Crystal & Symmetry & Case & Functional & Result \\
\hline
NIr2 & I4/mmm & - & ML-r2SCAN & predicted band gap 0.00 eV \\
AgSrPTe4 & P-1 & - & ML-HSE06 & electronic permittivity 8.6 \\
LaFe12Ni6GePd2 & P-3m1 & - & ML-r2SCAN & plasma frequency 3.74 eV \\
Tl2GeTeS2 & Pnma & (001) surface plane & ML-r2SCAN+rVV10 & surface energy 0.24 J/m2 \\